# ML estimates for possibly hypothetical materials

nickel(II) sulfide (Fm-3m), Ni_i diffusion, ion charge: 2, path: the easiest
functional: ML-HSE06 on a learned potential's paths
activation barrier for hopping: 0.73 eV

FrGdW2O8 (C2/c), migration of the tungsten vacancy, ion charge: 1, path: the easiest
functional: ML-HSE06 on a learned potential's paths
activation barrier for hopping: 2.38 eV

VCo4Ge2 (R-3m), migration of the germanium vacancy, path: the easiest
functional: ML-r²SCAN on a learned potential's paths
activation barrier for hopping: 1.29 eV

LuAlO3 (R-3c), Lu migration by the vacancy mechanism, charge: 3, path: the easiest
functional: ML-r²SCAN on a learned potential's paths
activation barrier for hopping: 3.56 eV

NaReSiO6 (R-3), migration of the oxygen vacancy, ion charge: -2, path: the easiest
functional: ML-r²SCAN on a learned potential's paths
activation barrier for hopping: 1.08 eV

strontium orthostannate (P-62m), migration of the oxygen vacancy, ion charge: -2, path: the easiest
functional: ML-r²SCAN on a learned potential's paths
activation barrier for hopping: 0.49 eV

ScSb3N6 (Cc), migration of the nitrogen vacancy, ion charge: -2, path: the easiest
functional: ML-r²SCAN+rVV10 on a learned potential's paths
activation barrier for hopping: 1.26 eV

Ra4Ge2Te3Se3 (P-42m), Se migration by the interstitial mechanism, path: the easiest
functional: ML-HSE06 on a learned potential's paths
activation barrier for hopping: 0.56 eV

GdHfTaO6 (P21/c), Ta_i diffusion, ion charge: 2, path: the easiest
functional: ML-HSE06 on a learned potential's paths
activation barrier for hopping: 1.67 eV

KSmMo2O8 (I-4), migration of the molybdenum vacancy, ion charge: 2, path: the easiest
functional: ML-r²SCAN on a learned potential's paths
activation barrier for hopping: 2.17 eV

Mn2FeCo3Ru2 (I4mm), Fe_i diffusion, path: the easiest
functional: ML-r²SCAN on a learned potential's paths
activation barrier for hopping: 0.59 eV

titanium tin carbide (R-3m), migration of the tin vacancy, path: the easiest
functional: ML-r²SCAN on a learned potential's paths
activation barrier for hopping: 0.65 eV

Pr2YSb9O27 (Cm), migration of the praseodymium vacancy, ion charge: 3, path: the easiest
functional: ML-r²SCAN on a learned potential's paths
activation barrier for hopping: 3.59 eV

bismuth sulfide (R-3m), migration of the sulfur vacancy, ion charge: -2, path: the easiest
functional: ML-r²SCAN+rVV10 on a learned potential's paths
activation barrier for hopping: 1.01 eV

Sc2V2Mo3N8 (C222), migration of the nitrogen vacancy, path: the easiest
functional: ML-r²SCAN on a learned potential's paths
activation barrier for hopping: 2.48 eV

vanadium dioxide (R3m), O_i diffusion, path: the easiest
functional: ML-r²SCAN+rVV10 on a learned potential's paths
activation barrier for hopping: 0.51 eV